## orthorhombic Ag₂O₃(010) with a face-centered cubic Al(110) overlayer
ML-r2SCAN+rVV10 results
remark: this method failed a lab check
work of separation: 6.96 J/m²

## P63/mmc K3Sb(0001) on Fm-3m CaF2(111)
ML-r2SCAN+rVV10 results
remark: this method failed a lab check
work of separation: 0.22 J/m²

## AgBi₃O₂(PO₄)₂ (space group P1, triclinic), N substituting for O
ML-r2SCAN with HSE06 band edges results
remark: further charges may be stable
transition level above valence band (0/-1): 1.10 eV

## amorphous Ge0.7Si0.3O2 on Si
ML-r2SCAN with hybrid band edges results
remark: a learned potential made the glass; this method failed a lab check
electron barrier: 1.29 eV

## amorphous 71.9SiO₂·16.8Y₂O₃·8.4ZrO₂·3Al₂O₃
ML-r2SCAN+rVV10 results
remark: a learned potential made the glass
density: 3.43 g/cm³

## SnGeSi (space group C2/c, monoclinic)
ML-DFT (r2SCAN) results
mean linear thermal expansion at 300 K: 5.6 ppm/K

## Y6NiBi3Pt12 (space group Fmm2), (011) surface
ML-DFT (r2SCAN) results
work function: 4.00 eV

## KNaMnCl₆ (space group Fm3̄m, cubic)
ML-r2SCAN+U+rVV10 results
predicted band gap: 1.38 eV

## LiScAu (space group Cmcm, orthorhombic)
ML-DFT (r2SCAN) results
plasma frequency: 3.63 eV

## La4MgBe2V2O14 (space group Pmn21)
ML-r2SCAN+rVV10 results
shear modulus: 56 GPa

## InₓGa₁₋ₓAs (x = 0.875)/CdSe₁₋ₓTeₓ (x = 0.3125) heterojunction, coherently strained to (110)-oriented GaSb
ML-HSE06 + SOC results
remark: this method failed a lab check
electron barrier from the first layer into the second: 0.55 eV

## Y₅RhNi₉ (space group Cm, monoclinic)
ML-DFT (PBEsol) results
resistivity at 300 K: 61 μΩ cm